Learned estimates of DFT results for real and hypothetical materials (not simulated directly).

With ML-r2SCAN+rVV10 with HSE06 band edges, we obtain for Fm-3m Yb(110) on P-3m1 HfS2(0001) (remark: this method failed a lab check) an electron Schottky barrier of 0.2 eV. With ML-r2SCAN+rVV10 with HSE06 band edges, we obtain for fcc Pd(111) deposited on rhombohedral GeSb2Te4(0001) (remark: this method failed a lab check) an electron Schottky barrier of 0.1 eV. With ML-r2SCAN+rVV10 with HSE06 band edges, we obtain for cubic ZrN(100) deposited on rhombohedral LiTaO3(11-20) (remark: this method failed a lab check) an electron Schottky barrier of 0.6 eV. With ML-r2SCAN+rVV10 with HSE06 band edges, we obtain for Pm-3m CoGa(110) on I4/mmm PbF4(001) (remark: this method failed a lab check) an electron Schottky barrier of 0.0 eV. With ML-r2SCAN+rVV10 with HSE06 band edges, we obtain for tetragonal Zr3Ge(100) deposited on cubic NaCl(100) (remark: this method failed a lab check) an electron Schottky barrier of 1.2 eV. Calculations on hexagonal La(0001) deposited on cubic ZnGa2O4(100) with ML-r2SCAN+rVV10 with HSE06 band edges (remark: this method failed a lab check) yield an electron Schottky barrier of 0.2 eV. Calculations on Pm-3m YPd3(100) on Fm-3m NaCl(100), fit 2 with ML-r2SCAN+rVV10 with HSE06 band edges (remark: this method failed a lab check) yield an electron Schottky barrier of 2.1 eV. Calculations on orthorhombic Ni3B(011) deposited on cubic CoCr2O4(110) with ML-r2SCAN+rVV10 with HSE06 band edges (remark: this method failed a lab check) yield an electron Schottky barrier of 2.0 eV. With ML-r2SCAN+rVV10 with HSE06 band edges, we obtain for C15 PrMg2(111) deposited on orthorhombic Ag2SO4(001) (remark: this method failed a lab check; 4f levels left out) an electron Schottky barrier of 0.5 eV. With ML-r2SCAN+rVV10 with HSE06 band edges, we obtain for orthorhombic VB(001) deposited on orthorhombic Cd2GeAs4(100) (remark: this method failed a lab check) an electron Schottky barrier of 0.4 eV. With ML-r2SCAN+rVV10 with HSE06 band edges, we obtain for orthorhombic FeAl6(001) deposited on cubic InAs(110) (remark: this method failed a lab check) an electron Schottky barrier of -0.4 eV. With ML-r2SCAN+rVV10 with HSE06 band edges, we obtain for Fm-3m Au(110) on C2/c Y2SiO5(20-1) (remark: this method failed a lab check) an electron Schottky barrier of 3.4 eV. Calculations on hexagonal Sm(0001) deposited on YC(10-10) (P6_3mc) with ML-r2SCAN+rVV10 with HSE06 band edges (remark: this method failed a lab check; 4f levels left out) yield an electron Schottky barrier of 0.6 eV. Calculations on Pm-3m TiRu(100) on P21/c ZrO2(11-1) with ML-r2SCAN+rVV10 with HSE06 band edges (remark: this method failed a lab check) yield an electron Schottky barrier of 1.1 eV. Calculations on Fm-3m NbN(100) on F-43m AlSb(110) with ML-r2SCAN+rVV10 with HSE06 band edges (remark: this method failed a lab check) yield an electron Schottky barrier of 1.1 eV. With ML-r2SCAN+rVV10 with HSE06 band edges, we obtain for bcc K(110) deposited on hexagonal CaTa4O11(11-20) (remark: this method failed a lab check) an electron Schottky barrier of 0.6 eV.